{"compound": "Ca2CoSi2", "space_group": "C2/m", "system": "neutral Si vacancy, Si-rich", "method": "ML-DFT-r2SCAN", "defect formation enthalpy ΔHf [eV]": 2.3}
{"compound": "Fe3ScBa2O8", "space_group": "P4/mmm", "system": "neutral Fe monovacancy, Fe-rich conditions", "method": "ML-r2SCAN+U", "defect formation enthalpy ΔHf [eV]": 5.2}
{"compound": "V2Gd2C3", "space_group": "C2/m", "system": "neutral C monovacancy, C-rich conditions", "method": "ML-DFT-r2SCAN", "defect formation enthalpy ΔHf [eV]": 1.9}
{"compound": "MgThPN", "space_group": "P4/nmm", "system": "neutral N monovacancy, N-rich conditions", "method": "ML-DFT-r2SCAN", "defect formation enthalpy ΔHf [eV]": 4.1}
{"compound": "BaLa2FeN4", "space_group": "Cmcm", "system": "neutral La vacancy, La-rich", "method": "ML-DFT-r2SCAN", "defect formation enthalpy ΔHf [eV]": 5.8}
{"compound": "Zr9O2N4", "space_group": "P-3c1", "system": "neutral N vacancy, N-rich", "method": "ML-DFT-r2SCAN", "defect formation enthalpy ΔHf [eV]": 3.7}
{"compound": "InYS2", "space_group": "P6_3/mmc", "system": "neutral S monovacancy, S-rich conditions", "method": "ML-r2SCAN+rVV10", "defect formation enthalpy ΔHf [eV]": 4.2}
{"compound": "Ir3GeO8", "space_group": "I-42m", "system": "neutral Ir vacancy, Ir-rich", "method": "ML-DFT-r2SCAN", "defect formation enthalpy ΔHf [eV]": 2.8}